## monoclinic RuRh2Te6 [#10]
ML-r2SCAN results
K0: 89 GPa

## tetragonal FeMnO2 [#122]
ML-HSE06 results
predicted bandgap: 1.4 eV

## rutile-type IrO2 (100) on top of tetragonal KAlF4 (102)
ML-r2SCAN+rVV10 results
remark: this method failed a lab check
ideal work of separation: 1.1 J/m²

## C4H4CuP3O3 [Pnma]
ML-r2SCAN+rVV10 results
average electron effective mass: 2.3 m_0